Estimated by a model fitted to DFT

Crystal	Symmetry	Case	Method	Migration barrier [eV]
SiC	No. 216	diffusion of interstitial N, 3C, q = +3	ML-predicted r2SCAN	2.47